Estimates, from a fitted model

ML-estimated coefficient of thermal conductivity [W/(m K)]
K11CoSbS8 is 0.91
As1 Ge2 H1 O6 is 2.56
As4 Na1 O12 Tm1 is 3.31
Zn0.84Be0.03Sr0.01Mg0.12S is 3.76
Cu3TaS1.14Se2.86 (P-43m) is 2.75
Ge1 Li8 S6 is 3.01
Mn2SnC10Br2O9.2S0.8 (P21/c) is 2.71
Ba0.95Y0.05O is 1.43
Ag2 O6 Sn1 Te1 is 3.08
Ag1 Co1 Se2 is 4.44
Tl3NbS3.8Te0.2 is 0.374
FeAs3 is 6.1
Ca3Cu3Nb4O16 (P21/c) is 2.30
Rh0.402Co0.268O2 is 5.1
Bi2 Br3 Cs3 I6 is 0.201
LiCaSb is 2.97
Ba1 Mg2 N2 is 4.45
Bi1 Na9 Te6 is 0.66
TbP1.8V0.2H4NO7 is 1.86
Ge0.12Sn0.88Te is 1.47
Li2CdBr4 is 0.90
LiRuSeO is 3.75
LiY0.33Lu0.67F4 is 3.96
Ca2Mn2.9Ti0.1O8 is 4.11